# Values estimated by a neural network (not simulated directly)

According to ML-r²SCAN+rVV10, the (111) surface of HgK2SiSe2S2 [Pmn2_1] has an ionisation energy of 4.66 eV.
According to ML-r2SCAN, the (110) surface of SrB2O4 [Pccn] has an ionisation energy of 6.07 eV.